# Predictions of a model fitted to DFT for known or invented materials (not first-principles results)

Q: What does ML-r2SCAN+rVV10 with HSE06 band edges give for P-31m CaSb2O6(11-20) on R-3 BaSnF6(11-20)?
A: The valence band offset Ev(film) − Ev(substrate) is 2.48 eV.

Task: estimate the ML-r2SCAN+rVV10 with HSE06 band edges result for P-3m1 Tm2O2S(0001) on R-3 ZnPdF6(01-12) (remark: 4f levels left out).
Answer: valence band offset Ev(film) − Ev(substrate) 3.09 eV

Q: What does ML-r2SCAN+rVV10 with HSE06 band edges give for monoclinic TiS3(001) on tetragonal SnO2(110)?
A: The valence band offset Ev(film) − Ev(substrate) is 2.77 eV.

Q: What does ML-r2SCAN+rVV10 with HSE06 band edges give for tetragonal PbTiO3(100) on rhombohedral RbSmSe2(0001) (remark: 4f levels left out)?
A: The valence band offset Ev(film) − Ev(substrate) is -2.37 eV.

Q: What does ML-r2SCAN+rVV10 with HSE06 band edges give for P63mc AlN(10-10) on Fd-3m Si(100), fit 3?
A: The valence band offset Ev(film) − Ev(substrate) is -2.84 eV.

Task: estimate the ML-r2SCAN+rVV10 with HSE06 band edges result for Fm-3m KCl(100) on Fm-3m SrTe(100).
Answer: valence band offset Ev(film) − Ev(substrate) -3.64 eV

Task: estimate the ML-r2SCAN+rVV10 with HSE06 band edges result for cubic PbSe(111) on cubic Ge(111).
Answer: valence band offset Ev(film) − Ev(substrate) -0.27 eV

Task: estimate the ML-r2SCAN+rVV10 with HSE06 band edges result for cubic C(111) on orthorhombic La3TaO7(110).
Answer: valence band offset Ev(film) − Ev(substrate) 0.24 eV

Task: estimate the ML-r2SCAN+rVV10 with HSE06 band edges result for monoclinic MgWO4(110) on cubic TiCoSb(110).
Answer: valence band offset Ev(film) − Ev(substrate) -3.73 eV

Task: estimate the ML-r2SCAN+rVV10 with HSE06 band edges result for P-4m2 InGaP2(001) [zincblende (100)] on Pm-3m SrTiO3(100).
Answer: valence band offset Ev(film) − Ev(substrate) 2.07 eV

Task: estimate the ML-r2SCAN+rVV10 with HSE06 band edges result for P-43m Cu3TaS4(110) on Fd-3m La2Zr2O7(110).
Answer: valence band offset Ev(film) − Ev(substrate) 2.15 eV

Q: What does ML-r2SCAN+rVV10 with HSE06 band edges give for P63/mmc Al5C3N(0001) on P42/mnm GeO2(110)?
A: The valence band offset Ev(film) − Ev(substrate) is 3.22 eV.

Q: What does ML-r2SCAN+rVV10 with HSE06 band edges give for R-3m Bi2GeTe4(0001) on P-4m2 Si3Ge(112) [diamond structure (110)]?
A: The valence band offset Ev(film) − Ev(substrate) is -0.17 eV.

Task: estimate the ML-r2SCAN+rVV10 with HSE06 band edges result for tetragonal InGaSb2(001) [zincblende (100)] on rhombohedral RbErO2(0001) (remark: 4f levels left out).
Answer: valence band offset Ev(film) − Ev(substrate) 0.39 eV

Q: What does ML-r2SCAN+rVV10 with HSE06 band edges give for Pnnm RuSb2(101) on Fm-3m NaCl(100)?
A: The valence band offset Ev(film) − Ev(substrate) is 3.49 eV.

Task: estimate the ML-r2SCAN+rVV10 with HSE06 band edges result for monoclinic Bi2Se3O10(100) on post-perovskite CaPtO3(110).
Answer: valence band offset Ev(film) − Ev(substrate) -1.61 eV

Q: What does ML-r2SCAN+rVV10 with HSE06 band edges give for cuprite Cu2O(110) on orthorhombic SiSe2(110), fit 2?
A: The valence band offset Ev(film) − Ev(substrate) is 1.75 eV.

Task: estimate the ML-r2SCAN+rVV10 with HSE06 band edges result for Pnma GeS(100) on R-3m Ca2Pt3O8(0001).
Answer: valence band offset Ev(film) − Ev(substrate) 0.30 eV

Task: estimate the ML-r2SCAN+rVV10 with HSE06 band edges result for TiO2(100) [P4_2/mnm] on hexagonal MoSe2(0001).
Answer: valence band offset Ev(film) − Ev(substrate) -2.69 eV

Task: estimate the ML-r2SCAN+rVV10 with HSE06 band edges result for cubic BaF2(111) on cubic BaSnO3(100), fit 2.
Answer: valence band offset Ev(film) − Ev(substrate) -2.65 eV

Task: estimate the ML-r2SCAN+rVV10 with HSE06 band edges result for trigonal SnSe2(0001) on cubic SiGe(110), fit 2.
Answer: valence band offset Ev(film) − Ev(substrate) -0.58 eV

Q: What does ML-r2SCAN+rVV10 with HSE06 band edges give for cubic ZnSe(110) on orthorhombic Pb2OClF(010), fit 2?
A: The valence band offset Ev(film) − Ev(substrate) is 1.35 eV.

Q: What does ML-r2SCAN+rVV10 with HSE06 band edges give for zircon-type TaBO4(110) on tetragonal CuInS2(101), fit 2?
A: The valence band offset Ev(film) − Ev(substrate) is -3.52 eV.

Task: estimate the ML-r2SCAN+rVV10 with HSE06 band edges result for R3m GeTe(11-20) on Fm-3m ThO2(110).
Answer: valence band offset Ev(film) − Ev(substrate) 3.24 eV